| formula | symmetry | theory | conduction-band effective mass [m₀] |
|---|---|---|---|
| monoclinic MnCr3O6 | P21 | ML-r2SCAN+U | 7 |
| orthorhombic La2ZrTe5 | Pnma | ML-r2SCAN+rVV10 | 0.8 |
| tetragonal Cs3LiRe2I4Cl8 | I4/mmm | ML-r2SCAN+rVV10 | 7 |
| tetragonal K2VF6 | P42/mbc | ML-r2SCAN+U | 27 |
| triclinic CdIn10GeTe12Se6 | P1 | ML-r2SCAN+rVV10 | 0.26 |
| Sr3BPO7 | Pnma | ML-r2SCAN+rVV10 | 0.6 |
| orthorhombic C16H18FSe | C2221 | ML-r2SCAN+rVV10 | 5 |
| monoclinic RbNdAs2O7 | P21/c | ML-DFT (r2SCAN) | 0.5 |
| tetragonal PtTiCl6 | I4122 | ML-r2SCAN+U | 5 |
| monoclinic Na9ThTi5AsO15 | C2 | ML-DFT (r2SCAN) | 5 |
| Mg2Ca2Bi2Se | I4/mmm | ML-r2SCAN+rVV10 | 0.25 |
| triclinic BiZr3F15 | P-1 | ML-DFT (r2SCAN) | 5 |
| monoclinic Ca3Cd2Fe5O10F5 | Cm | ML-r2SCAN+U | 8 |
| RbCuO | I4/mmm | ML-DFT (r2SCAN) | 0.7 |
| monoclinic RbMnF4·H2O | C2/c | ML-r2SCAN+U | 15 |
| orthorhombic B19H12Te2O2 | C2221 | ML-r2SCAN+rVV10 | 3 |